# ML estimates for materials that may not exist

When Pr2ScGaO6 (P21/c) is calculated with ML-HSE06, on the structure from r2SCAN, the HSE06 electronic dielectric constant is 4.29.

When LiIO3 (P6_322) is calculated with ML-DFT-r2SCAN, the high-frequency dielectric constant is 3.49.

We ran ML-HSE06, on the structure from r2SCAN+U on Mo2In2TiBa5O16 (P-1) and found that its high-frequency dielectric constant is 4.66.

When Ca2GePtS4 (R-3) is calculated with ML-DFT-r2SCAN, the r2SCAN-calculated ε_inf is 6.94.

We ran ML-DFT-r2SCAN on Zn2Ba3O5 (P-31c) and found that its r2SCAN-calculated ε_inf is 3.94.

When RbK2BS3 (R32) is calculated with ML-DFT-HSE06, the high-frequency dielectric constant is 2.95.

When Pb3Al2Lu2O9 (P1) is calculated with ML-r2SCAN0, the high-frequency dielectric constant is 4.23.

We ran ML-DFT-r2SCAN on UBa2Na2O2Se4 (P-1) and found that its high-frequency dielectric constant is 5.05.

When clinopyroxene NiCaGe2O6 is calculated with ML-DFT-r2SCAN, the high-frequency dielectric constant is 3.62.

We ran ML-r2SCAN and HSE06 on RuLuO4 (P2_1/c) and found that its high-frequency dielectric constant is 7.36.

We ran ML-DFT-HSE06 on ScAg3Br6 (P2_1/c) and found that its high-frequency dielectric constant is 4.29.

We ran ML-DFT-r2SCAN on AgFe2S3 (Cmce) and found that its r2SCAN-calculated ε_inf is 9.2.